Learned estimates of DFT results for possibly hypothetical materials (not calculations)

With ML-r²SCAN+rVV10, we obtain for Zn2Cu3O5 (zinc copper oxide) (P321) a Tr(κ_L)/3 of the isotopically pure material at room temperature (BTE, r2SCAN functional) of 9.2 W/mK. With ML-r²SCAN+rVV10 with HSE06 band edges, we obtain for interstitial Ge in SnGe7Se8 (R3m) (remark: further charges may be stable) an E(+/0) - E_VBM of 0.40 eV.